Output of a DFT surrogate for known or invented materials (not calculations)

Within ML-r²SCAN, Sc4Nb2Mn (space group R-3m) is found to have an unscreened free-carrier plasma energy ħω_p of 2.50 eV.